Approximate values from a learned model for known or invented materials (not first-principles results):

Task: estimate the ML-r2SCAN+rVV10 with HSE06 band edges result for P4/mmm FePt(001) on I4/mcm AgAuF4(100) (remark: this method failed a lab check).
Answer: electron injection barrier 1.2 eV

Task: estimate the ML-PBEsol result for V3FeN (space group Cmcm, orthorhombic).
Answer: electrical resistivity at 300 K 82 μΩ·cm